{"formula": "tetragonal BaScGe", "sg": "I4/mmm", "xc": "ML-r2SCAN", "bulk modulus [GPa]": 37.6}